ML estimates for materials that may not exist (not simulated directly).

PbS(100)/InGaN2(110) [wurtzite (10-10)] interface by ML-r2SCAN+rVV10 (remark: this method failed a lab check) -> W_sep 1.22 J/m2
AlAs(110)/BiInO3(100) interface by ML-r2SCAN+rVV10 (remark: this method failed a lab check) -> W_sep 1.84 J/m2
P-3m1 CaMg2Sb2(10-11) on I4/mmm La2BiO2(101) by ML-r2SCAN+rVV10 (remark: this method failed a lab check) -> W_sep 0.99 J/m2
CaZnF4(001)/zinc-blende BN(110) interface by ML-r2SCAN+rVV10 (remark: this method failed a lab check) -> W_sep 1.33 J/m2